Surrogate-model predictions for possibly hypothetical materials

A (0 0 1)-oriented surface of Ca₂EuY₃O₄ in P-42m, No. 111 was studied in ML-r²SCAN+rVV10, where its work function equals 2.84 eV. Chlorine at the oxygen position (Cl_O) in SrSiO₃ (strontium metasilicate) in C2/c, No. 15 (in the growth that favours it most) was studied in ML-r²SCAN with HSE06 band edges (remark: further charges may be stable), where its formation energy with Fermi level in mid gap equals 1.49 eV. RbHBrF in Cm, No. 8 was studied in ML-PBEsol+U, where its static dielectric constant equals 6.31. A vacancy on the arsenic sublattice (V_As) in Mn₂BeAs₂ in P4₂/nmc, No. 137 was studied in ML-HSE (remark: further charges may be stable), where its transition level above valence band (+1/0) equals 0.73 eV. Within ML-r²SCAN, from the Fermi surface, La5Ru in C2/m is found to have a mean plasma frequency of 2.61 eV. A neutral vacancy on the boron sublattice (V_B) in Eu₂B₆O₁₁ in P2₁/c, No. 14 (B-rich) was studied in ML-r²SCAN, where its formation energy equals 2.00 eV. Within ML-r²SCAN+rVV10, a (1 1 2)-oriented surface of SrSnSe₃ in Pnma, No. 62 (from the bulk band edges) is found to have an ionization energy of 5.43 eV. Within ML-r²SCAN, Y6SeO12 in R-3 is found to have a shear modulus of 73 GPa. monolayer MoS2 on Ta(110) was studied in ML-r²SCAN+rVV10 with HSE06 band edges (remark: this method failed a lab check), where its electron barrier equals 0.88 eV. Within an ML model of a dielectric-dependent hybrid with spin–orbit coupling, PbTiO₃/LaLuO₃, strained to SrTiO₃ (001) (remark: this method failed a lab check) is found to have an electron barrier from the first layer into the second of 3.59 eV. Within ML-r²SCAN with HSE06's shift, a-Ge–As–S (11 at.% Ge, 16 at.% As and 73 at.% S) (remark: a learned potential made the glass; this method failed a lab check) is found to have a predicted Tauc gap of 2.37 eV. Within ML-r²SCAN+rVV10, monolayer PbI2 on Rh(111) is found to have a unrelaxed work of separation of 0.70 J/m². amorphous Nb75Zr25 oxide was studied in ML-r²SCAN+rVV10 (remark: a learned potential made the glass), where its formation energy equals -3.03 eV/atom. amorphous Zn18Sb9Al6Se67 was studied in ML-r²SCAN with HSE06's shift (remark: a learned potential made the glass; this method failed a lab check), where its predicted Tauc gap equals 1.44 eV. LaCoAg in C2/m, No. 12 was studied in ML-r²SCAN, where its phonon-limited resistivity at 300 K equals 69 μΩ cm. TaRhTe4 in Pmn21 was studied in ML-r²SCAN, where its plasma frequency equals 0.96 eV.